TiMn3Ge3O11 (Amm2) by ML-r²SCAN+U => hole effective mass 6 m_0
Eu2TeBr2 (R-3m, rhombohedral) by ML-r²SCAN+rVV10 => hole effective mass 9 m_0
Y2LiAuSe4 (P-6m2, hexagonal) by ML-r²SCAN+rVV10 => hole effective mass 0.8 m_0
Cs2Ca5ClF11 (Cmmm, orthorhombic) by ML-r2SCAN => hole effective mass 8 m_0
Ag4Hg3Sn2S9 (R-3) by ML-HSE06 with spin-orbit coupling where it matters, averaged at 300 K, over all directions => HSE06 mean hole effective mass mh* 1.0 m_0
HgAsO2Cl (P21/m, monoclinic) by ML-r²SCAN+rVV10, averaged at 300 K => average effective mass of holes 1.2 m_0
Cs2LaTa6O3Br15 (P-31c, trigonal) by ML-r²SCAN+rVV10 => hole effective mass 5 m_0
Y2ZnPdO6 (P21/c, monoclinic) by ML-r2SCAN => hole effective mass 2.4 m_0
praseodymium zirconate (Pr2Zr2O7) (Fd-3m, cubic) by ML-r2SCAN => hole effective mass 1.7 m_0
scheelite-type sodium neodymium tungstate (I-4, tetragonal) by ML-r²SCAN, without spin-orbit coupling, averaged at 300 K => average effective mass of holes 4 m_0
magnesium hydroxyfluoride (Mg(OH)F) (P63mc, hexagonal) by ML-r²SCAN+rVV10, averaged at 300 K => average effective mass of holes 4 m_0
Sr2MnSnO6 (Cc, monoclinic) by ML-r²SCAN+U => hole effective mass 2.0 m_0
Ba7Br2Cl12 (P-6) by ML-r²SCAN+rVV10 => hole effective mass 5 m_0
PrBi15O24 (Pm, monoclinic) by ML-r2SCAN => hole effective mass 4 m_0
K3InC12O12F18 (P-3, trigonal) by ML-r2SCAN => hole effective mass 25 m_0
Ba3NiRu2O9 (P-3m1) by ML-r²SCAN+U => hole effective mass 5 m_0
LiBaScS3 (Cmcm, orthorhombic) by ML-r2SCAN => hole effective mass 0.8 m_0
CoCO3 (Pnma) by ML-r²SCAN+U => hole effective mass 5 m_0
LiAlSi3O8 (P-1) by ML-r2SCAN => hole effective mass 9 m_0
RbK2YV2O8 (P2, monoclinic) by ML-r2SCAN => hole effective mass 7 m_0
C3H6Br2Cu2N6 (P21/m, monoclinic) by ML-r²SCAN+rVV10 => hole effective mass 8 m_0
K3Na3CdBr8 (Pc, monoclinic) by ML-r²SCAN+rVV10 => hole effective mass 5 m_0
TaH3O4 (R-3c, rhombohedral) by ML-r2SCAN => hole effective mass 2.4 m_0
BaRa3In4O12 (P1, triclinic) by ML-r2SCAN => hole effective mass 3.2 m_0
NaCl2·2H2O (C2/c, monoclinic) by ML-r²SCAN+rVV10 => hole effective mass 5 m_0
Fr3IrF6 (C2/m, monoclinic) by ML-r2SCAN => hole effective mass 40 m_0
C15H17RaBr2O2 (P-1, triclinic) by ML-r²SCAN+rVV10 => hole effective mass 7 m_0
Ra2CaC6O6N6 (R-3) by ML-r2SCAN => hole effective mass 10 m_0
CsLiZnPo2 (I-4m2, tetragonal) by ML-r²SCAN+rVV10 => hole effective mass 0.7 m_0
C11H16Cl2MgN4 (P-1, triclinic) by ML-r²SCAN+rVV10 => hole effective mass 8 m_0
V3GaCo16O36 (P2/c, monoclinic) by ML-r²SCAN+U => hole effective mass 10 m_0
MnLa2Se4 (C2/m, monoclinic) by ML-r²SCAN+rVV10 => hole effective mass 1.5 m_0